# Predictions of a model fitted to DFT for real and hypothetical materials (not simulated directly)

compound & space group & case & method & lattice thermal conductivity (c) [W/(m K)] \\
\hline
HgIn4As4Se & R3m & at 300 K & ML-r2SCAN+rVV10 & 1.36 \\
CaCrO4 & C2/m, no. 12 & evaluated at temperature T = 300 K & ML-r2SCAN meta-GGA & 1.35 \\
AlTaO4 & P2_1/c, no. 14 & evaluated at temperature T = 300 K & ML-r2SCAN meta-GGA & 9.5 \\
YAgMo2O8 & I-4m2, no. 119 & evaluated at temperature T = 300 K & ML-r2SCAN meta-GGA & 1.77 \\